formula; symmetry; functional; energy separation to the next valence band of the same spin [eV]
LaCu₂O₄; C2/c; ML-r2SCAN+U; 0.36